Estimates, from a fitted model

Columns: ML-estimated atomic volume [Å³]; ML-estimated bulk modulus [GPa]; ML-estimated formation enthalpy [eV per atom]
AlH8CN 9.9 11.3 -0.20
Sr3Gd4Ba4PtO15 16.3 114 -3.11
Rh2CuH4O2F8 10.3 37.8 -1.58
AgH9C3O4F2 9.5 15.4 -0.86
Sr5La4O13 16.9 95 -3.27
ReH6GeN3O4 10.2 27.9 -0.74
PW3S11 25 19.1 -0.43
Cs2TlInF6 21 35.9 -2.70
Ca6Te3As8Ga2 25 45.5 -1.03
Cs2SrZnSn2O7 16.9 70 -2.11
Ca3B2Pt7 16.1 154 -0.79
ZrAl0.85P0.15 18.9 119 -0.72
Ce2Mo7Cl2O17 13.3 107 -2.40
RbSn4Cl11 28 19.0 -1.30
Ru6GaP 13.5 266 -0.19
HoNaNiMoO6 11.5 128 -2.42
GeMnCl5 26 15.5 -1.23
AgCu5S2C3O 14.8 56 -0.02
Li2Cd0.8Ca0.2GeO4 11.7 83 -2.12
ZrCoGe 15.5 157 -0.76
Eu2YCrTe5 30 42.1 -1.34
Ba0.6Sr1.4CoWO6 12.8 141 -2.63
LaCo 23 54 -0.09
CdAu2F10.2O1.8 14.5 21.6 -1.21
NaSeF5 15.0 16.8 -2.12
PrH2BrO5 12.7 51 -1.41
Li6Bi4O9 13.2 42.8 -1.67
P2Fe3Ge3O12 12.3 84 -1.91
Ba6Na2Nb2As2O17 15.2 80 -2.80
Cs3Mo2ClO7 23 21.0 -2.20
SbP3S4F6 20 12.9 -1.44
Na2CdSn2S6 26 23.7 -0.80